A fitted model's guesses for possibly hypothetical materials (not simulated directly)

| compound | space group | theory | absorptive part ε_2 of the complex permittivity for 633 nm light |
|---|---|---|---|
| BiNi4Ga6 | P-6m2 | ML-r2SCAN | 20.2 |